Estimated by a model fitted to DFT

F4̄3m CdTe (100)/P2₁3 RuSi (100) interface
functional: ML-estimated r²SCAN+rVV10
work of interfacial separation: 1.23 J m⁻²

Pm-3m AuZn(111) on Im-3m V(110)
functional: ML-estimated r²SCAN+rVV10
work of interfacial separation: 3.49 J m⁻²

Ce (111)/C-ended W₂C (110) interface
functional: ML-estimated r²SCAN+rVV10
remark: this method has passed no lab check, and failed one on pairs that react
work of separation (WoS): 4.11 J m⁻²

P6₃/mmc NbSe₂ (0001)/Pm3̄m HoHg (111) interface
functional: ML-estimated r²SCAN+rVV10
work of interfacial separation: 2.27 J m⁻²

P6₃/mcm Zr₅Ge₃ (0001)/I4̄2m Ag₂BaGeS₄ (100) interface
functional: ML-estimated r²SCAN+rVV10
remark: this method failed a lab check: work of separation
work of interfacial separation: 1.98 J m⁻²

Fm3̄m Rh (100)/Pm3̄m YPd₃ (100) interface
functional: ML-estimated r²SCAN+rVV10
work of interfacial separation: 4.03 J m⁻²

P6₃/mmc Ti₂GaC (0001)/P6₃/mmc Tb (101̄0) interface
functional: ML-estimated r²SCAN+rVV10
work of interfacial separation: 2.88 J m⁻²

C2/m CuAl(001) on Fm-3m Rb2O(110)
functional: ML-estimated r²SCAN+rVV10
remark: this method failed a lab check: work of separation
work of interfacial separation: 1.33 J m⁻²

P-62m Pd2Si(10-10) on P21/c HfO2(10-1)
functional: ML-estimated r²SCAN+rVV10
remark: this method failed a lab check: work of separation
work of interfacial separation: 1.78 J m⁻²

C2/m Pt₃Si (110)/P6₃/mmc Be (101̄1) interface
functional: ML-estimated r²SCAN+rVV10
work of interfacial separation: 3.81 J m⁻²

P3m1 CuScS₂ (112̄0)/P6₃/mmc Al₅C₃N (0001) interface
functional: ML-estimated r²SCAN+rVV10
work of interfacial separation: 0.96 J m⁻²

Pnma Sb₂Se₃ (101)/Fd3̄m Ge (110) interface
functional: ML-estimated r²SCAN+rVV10
work of interfacial separation: 0.73 J m⁻²